Q: What does ML-r²SCAN+rVV10 with HSE06 band edges give for D0a Cu3Al(001) deposited on rhombohedral AlF3(10-14) (remark: this method failed a lab check)?
A: The electron barrier is 3.08 eV.

Q: What does ML-HSE06 give for an oxygen-on-arsenic substitution in boron subarsenide (B6As) (remark: further charges may be stable)?
A: The transition level above valence band (0/-1) is 2.45 eV.

Q: What does ML-HSE06+SOC give for the AlSb0.6875As0.3125–In0.0625Al0.5625Ga0.375As0.5Sb0.5 heterointerface grown on InP(001) (remark: this method failed a lab check)?
A: The hole barrier from the first layer into the second is 0.01 eV.

Task: estimate the ML-r²SCAN+rVV10 result for C24H30Cd2P2O10 (No. 2).
Answer: bulk modulus 17.1 GPa

Q: What does ML-r²SCAN+rVV10 give for Pnma GeSe(001) on P21/c Pb2O3(100) (remark: this method failed a lab check)?
A: The work of separation is 0.67 J/m².

Task: estimate the ML-r2SCAN result for the (10-2) face of ScRuRh2B (No. 1).
Answer: surface energy 2.40 J/m2

Q: What does ML-r2SCAN give for LaHfGa6Ni3Au2 (No. 8)?
A: The bulk modulus is 122 GPa.

Task: estimate the ML-r²SCAN+rVV10 with HSE06 band edges result for tetragonal K2PtCl4(111)/rhombohedral SrNiF6(11-20).
Answer: valence offset (film less substrate) 2.69 eV